Estimated by a model fitted to DFT

Fd-3m HfMo2(110) on Fd-3m Bi2Sn2O7(110) by ML-r2SCAN+rVV10 (remark: this method failed a lab check: work of separation) -> work of separation 3.57 J/m²